Surrogate-model predictions

Compound  Symmetry  System  Method  Remark  Result
baddeleyite-type HfO2  -  Al–Mn complex (Al_Hf–Mn_i)  ML-DFT-HSE06  -  complex binding energy (positive means attraction) for Fermi level in the middle of the gap 1.55 eV
4H-SiC  -  Li–O complex (Li_Si–O_C)  estimated DFT-HSE06  -  complex binding energy (positive means attraction) for neutral pair from neutral constituents 6.31 eV
α-Al2O3  R-3c  Mn on Al's site next to N on O's site  ML-predicted DFT-HSE06  -  complex binding energy (positive means attraction) for neutral pair from neutral constituents 1.06 eV
α-quartz SiO2  P3221  vacancy of Si next to interstitial H  ML-DFT-HSE06  shallow levels aren't counted  trap level Et − Ev (−1/−2) 4.89 eV
ZrO2  P42/nmc  La migration by the interstitial mechanism, tetragonal, charge +3  ML-estimated DFT-HSE06  -  migration barrier 2.46 eV